Neural-network predictions for materials that may not exist (not simulated directly)

[ML-GGA-PBEsol] Mg6AuIn3 in P-1: average volume per atom = 21.4 Å^3/atom